Estimated by a model fitted to DFT

* cubic YNiBi(110) deposited on orthorhombic RuSb₂(110): ML-r2SCAN+rVV10 work of separation (WoS) 1.7 J m⁻²